| formula | space group | method | density of states at the Fermi level with spin-orbit coupling [per eV per atom] |
|---|---|---|---|
| HfZr5Ru4 | P4/mmm | ML-r2SCAN | 0.448 |